| compound | symmetry | method | vibrational free energy F_vib at T = 298 K [meV atom⁻¹] |
|---|---|---|---|
| NiPbF6 | R-3 | ML-r²SCAN+U | 10 |
| Ba7ZrB6O18 | R-3 | ML-r²SCAN | 48 |
| Mg27Si28Ni12Rh | P21/m | ML-r²SCAN | 9 |
| Ca4HfO6 | R-3c | ML-r²SCAN | 24 |
| Pd3Cu | P4/mmm | ML-r²SCAN | -29 |
| Zn2CdSe3 | Cc | ML-r²SCAN+rVV10 | -38 |
| SnP (tin monophosphide) | C2/m | ML-r²SCAN+rVV10 | -18 |
| Au2SrO4 | Pnma | ML-r²SCAN | 25 |
| Zn3Mn3SbP2 | P1 | ML-r²SCAN | -22 |
| Al2Sr3F12 | Cm | ML-r²SCAN | 21 |
| RhRb2F8 | C2/m | ML-r²SCAN | -7 |
| Na2O2 | P-6m2 | ML-r²SCAN | 23 |
| CaFe3O5 | Cmcm | ML-r²SCAN+U | 36 |
| SrMgS2O8 | R-3 | ML-r²SCAN | 67 |
| ScLu3Cs4S8 | P63/mmc | ML-r²SCAN+rVV10 | -30 |
| InScLa2S6 | P63 | ML-r²SCAN | -17 |